Estimates, from a fitted model

# ML-estimated volume per atom [Å³]; ML-estimated bulk modulus [gigapascals]; ML-estimated Debye temperature θ_D [K]; ML-estimated linear thermal expansion coefficient [ppm/°C]
Cs2H8SbF7 14.99 11.1 170 31.9
Mn0.99Zn0.01O 11.02 153 510 12.2
MnH6B2SNCl 11.92 23.6 310 21.2
SrAgP3O9 13.52 59 380 12.4
monoclinic Cl10Y7 [C2/m, no. 12] 26.6 34.1 260 20.8
ZrH5IN 14.60 18.2 230 21.9
LiMnH2CSO6 10.87 43.7 400 19.4
MnCu6O8 11.25 136 380 8.6
AgAsH6Te4Cs2F6 20.3 15.8 140 28.0
BaV2Co3H2S10 18.59 37.9 280 14.5
tetragonal Mn9Cd31 [P4/m, no. 83] 19.83 59 210 24.5
K2Mn2Zn3.9Mg0.1Si4O15 13.82 82 410 8.1
Na2Ca2Al10H2O19 10.93 98 610 9.7
Nb5Ni6 13.96 213 380 9.3
triclinic CdPt2F12 [P-1, no. 2] 13.33 28.6 210 20.8
AgCo2Br5 25.8 18.5 140 22.4
NiH2SeO5 10.27 54 400 16.9
AsSBr2F6 19.87 9.1 140 31.8
Ba4TiBi3N3O18 15.68 45.9 250 18.4
KSi10 19.52 80 520 8.4
ReGeOF9 14.75 13.2 190 24.6
rhombohedral CaAl5H6O4 [R-3, no. 148] 11.92 54 520 11.5
Cu13S17Br3 19.04 62 270 12.4
SnBr2O6F2 15.54 21.9 230 32.4
Pr6Sb2Rh 29.5 54 190 13.6
Ti4Fe2N 13.05 198 490 9.6
Li16Nb2P8O 15.23 43.9 480 21.2
KDyAs2Ag4O9 14.93 77 250 12.1
Ce2HNaO3 14.34 80 370 15.3
Pd2P 14.28 151 200 14.2
CaYbZnCl2O9 13.64 54 330 19.4
monoclinic YH4P4NO8F8 [P21/c, no. 14] 12.95 19.1 280 23.8